Surrogate-model predictions

| crystal | symmetry | system | theory | remark | result |
|---|---|---|---|---|---|
| wurtzite GaN | - | Br on N's site next to In on Ga's site | ML-predicted HSE06 | shallow levels aren't counted | transition level above valence band (+2/0) 2.81 eV |
| monoclinic HfO2 | - | substitutional Nb on the Hf sublattice next to a Li atom at an interstitial site | ML-estimated HSE06 | shallow levels aren't counted | -1/-2 charge-state transition energy above the VBM 5.66 eV |
| alpha-quartz SiO2 | - | Li on Si's site next to Li on Si's site | ML-HSE06 | shallow levels aren't counted | position of the -5/-6 level above the VBM 5.68 eV |
| β-Si3N4 | - | Si on N's site next to interstitial Cr | ML-predicted HSE06 | - | binding energy (positive if they attract) (Fermi level at mid-gap) 1.68 eV |
| monoclinic Ga2O3 | - | extra, interstitial Ni atom beside an extra, interstitial Li atom | surrogate HSE06 | - | binding energy (positive if they attract) (Li_i(+1) + Ni_i(+1) → Li_i–Ni_i(+2)) -0.31 eV |
| cubic Y2O3 | Ia-3 | Si on Y's site next to Sn on Y's site | ML-predicted HSE06 | shallow levels aren't counted | +3/+2 level relative to the VBM 0.44 eV |
| alpha-Al2O3 | - | B at an Al site next to Nb substituting for Al | ML-HSE06 | shallow levels aren't counted | -1/-2 charge-state transition energy above the VBM 7.1 eV |
| zinc-blende SiGe | - | substitutional F on the Si site as a nearest neighbour of the B-on-Si substitution, an ordered alloy | ML-predicted HSE06 | - | binding energy (positive if they attract) (between neutral defects) 1.11 eV |